# Predictions of a model fitted to DFT for known or invented materials

gadolinium vanadium oxide (Gd12V11O36) (P-1, #2) / ML-r2SCAN / bulk modulus B0: 186 GPa
zirconium niobium carbide (Zr2NbC3) (P6_3/mmc, #194) / ML-r2SCAN / bulk modulus B0: 254 GPa
GeRu2O6 (P2/c, #13) / ML-r2SCAN / bulk modulus B0: 255 GPa
intermetallic La4Sn2Pb (I-43d, #220) / ML-r2SCAN / bulk modulus B0: 48.4 GPa
intermetallic Ta3Zn (P2/m, #10) / ML-r2SCAN / bulk modulus B0: 182 GPa
NaSb3S8 (P1) / ML-r2SCAN / bulk modulus B0: 15.5 GPa
intermetallic Ce6Pd13Cd4 (Im-3m, #229) / ML-r2SCAN / bulk modulus B0: 96 GPa
palladium nickel oxide (Pd3Ni2O8) (C2/c, #15) / ML-r2SCAN+U / bulk modulus B0: 140 GPa